Estimates, from a fitted model

Columns: ML-estimated enthalpy of formation [eV/atom]; ML-estimated Debye temperature [K]; ML-estimated average volume per atom [Å³]; ML-estimated room-temperature thermal conductivity [W/(m K)]; ML-estimated melting point [K]
Ga7Si, -0.03, 259, 18.65, 40.2, 411
Y2Se3, -2.14, 246, 27.8, 2.59, 1883
CaCo(CO3)2, -2.01, 529, 10.60, 4.08, 1320
Ni15Si4, -0.39, 423, 10.77, 23.1, 1499
YTe2, -1.34, 224, 28.7, 20.9, 1667
SeTi3, -0.71, 341, 16.47, 3.22, 1789
AgSb, 0.02, 164, 23.0, 21.8, 691
Al2GeS5, -1.02, 352, 21.4, 2.75, 1250